About these data: all values are estimated by a machine-learned model of the named method and are neither calculated nor measured. Some random noise has been added.

Based on estimated r²SCAN+rVV10, the relaxed work of separation (impurity left on the energetically preferred surface) for Au (111)/C49-type TiSi2 (001) with S at a coverage of 1 ML between film and substrate (remark: this method has passed no lab check, and failed one on pairs that react) is estimated at 0.82 J/m^2.
[estimated HSE06] The E_bind (neutral pair from neutral constituents, > 0 is attractive) for Feᵢ-Mo_Si in sinoite (disilicon dinitride oxide) is 5.37 eV.
Evaluating the interfacial dopant segregation energy for In at a site normally held by Si at an interface site in the Ta2B/Si (111) stack (remark: an idealized interface) with estimated r2SCAN gives about -1.0 eV.
The estimated r²SCAN+rVV10 value of the work of separation for the Be (0001)/MgF2 (101) interface with 9.8e14 atoms/cm² of O (remark: this method failed a lab check: a work of adhesion's change between two substrates) is 0.8 J/m^2.
Evaluating the interstitial detachment energy (cost of moving the added interstitial far from the cluster, all species neutral) for Cu at an interstitial site bound to a vacancy decorated with one S on adjacent substitutional sites in α-Ge with estimated HSE06 gives about 3.2 eV.
Applied to a substitutional sodium impurity complexed with copper at an interstitial site in diamond-cubic Ge (Fd$\bar{3}$m, No. 227), estimated HSE06 gives the association energy (neutral defects, positive if bound) as about 1.9 eV.
If estimated r2SCAN is used for a single vanadium interstitial placed at the LaGe (relaxed from COD 7222537)-on-Si (111) interface (remark: an idealized interface), the resulting segregation energy (best interface site versus semiconductor bulk, negative values favour pile-up) is about -0.6 eV.
